Approximate values: calculated results with some random noise added.

The approximate r2SCAN+rVV10 with HSE06 band edges electron barrier from the bottom layer into the top layer for LaOCl/GeI₂ bilayer is 1.7 eV.
With the approximate r2SCAN+rVV10 with HSE06 band edges functional, the electron barrier from the bottom layer into the top layer for BiTeI on HfNCl works out to about -0.63 eV.
For the electron barrier from the bottom layer into the top layer for BiITe on SnSe2, the approximate r2SCAN+rVV10 with HSE06 band edges value is about 0.53 eV.
Checked the approximate r2SCAN+rVV10 with HSE06 band edges electron barrier from the bottom layer into the top layer for WSeTe/MgAl₂Se₄ bilayer and got -0.16 eV.
With exchange and correlation described by approximate r2SCAN+rVV10 with HSE06 band edges, the electron barrier from the bottom layer into the top layer for phosphorene on CdPSe3 is 0.31 eV.
The value we adopt for the approximate r2SCAN+rVV10 with HSE06 band edges electron barrier from the bottom layer into the top layer of SnS₂/GeI₂ bilayer is -0.96 eV.
The entry for BiClTe/WSi₂N₄ bilayer records the approximate r2SCAN+rVV10 with HSE06 band edges electron barrier from the bottom layer into the top layer as -1.5 eV.
Entry for YOBr on GeBi2Te4: approximate r2SCAN+rVV10 with HSE06 band edges electron barrier from the bottom layer into the top layer = 2.9 eV.
